Estimated by a model fitted to DFT

When a Mg–F defect pair (Mg_B–F_N) in hexagonal BN is calculated with surrogate HSE, the binding energy Eb (EF at the CBM, energy released on pairing) is 2.13 eV.
We ran ML-predicted HSE on a Ti–C defect pair (Ti_Ga–C_As) in GaAs and found that its binding energy Eb (EF at midgap, energy released on pairing) is 0.37 eV.
When a Li–Al defect pair (Li_i–Al_C) in zinc-blende SiC is calculated with surrogate HSE, the binding energy Eb (Al_C^• + Li_i^• ⇌ (Al_C–Li_i)^••, energy released on pairing) is 0.18 eV.
We ran ML-predicted HSE on an O–C defect pair (O_Ga–C_Ga) in beta-Ga2O3 and found that its binding energy Eb (C_Ga^• + O_Ga^× ⇌ (C_Ga–O_Ga)^•, energy released on pairing) is 1.3 eV.
When a H–Cl defect pair (H_i–Cl_i) in AlN is calculated with surrogate HSE, the binding energy Eb (neutral pair from neutral constituents, energy released on pairing) is 2.55 eV.
We ran estimated HSE on a S–Ge defect pair (S_N–Ge_Si) in sinoite (Si2N2O) and found that its binding energy Eb (Ge_Si^× + S_N′ ⇌ (Ge_Si–S_N)′, energy released on pairing) is 2.02 eV.
We ran estimated HSE on a Re–F defect pair (Re_Hf–F_O) in m-HfO2 and found that its binding energy Eb (F_O^• + Re_Hf^× ⇌ (F_O–Re_Hf)^•, energy released on pairing) is 0.02 eV.
When Br on O's site next to Mg on Ti's site in anatase TiO2 (I41/amd) is calculated with ML-HSE, the binding energy Eb (Br_O^• + Mg_Ti^× ⇌ (Br_O–Mg_Ti)^•, energy released on pairing) is 0.99 eV.
We ran surrogate HSE on a K–C defect pair (K_i–C_Sn) in rutile SnO2 and found that its binding energy Eb (C_Sn^• + K_i^• ⇌ (C_Sn–K_i)^••, energy released on pairing) is 0.59 eV.
When Al on B's site next to a vacancy of As in cubic BAs (F-43m) is calculated with ML-HSE, the binding energy Eb (Al_B^× + V_As^× ⇌ (Al_B–V_As)^×, energy released on pairing) is 1.54 eV.
When a Mo–Ga defect pair (Mo_Cu–Ga_O) in Cu2O (Pn-3m, no. 224) is calculated with ML-estimated HSE, the binding energy Eb (neutral pair from neutral constituents, energy released on pairing) is 2.77 eV.
When Be on Zr's site next to C on O's site in monoclinic ZrO2 (P21/c) is calculated with ML-HSE, the binding energy Eb (Be_Zr′′ + C_O^•• ⇌ (Be_Zr–C_O)^×, energy released on pairing) is 3 eV.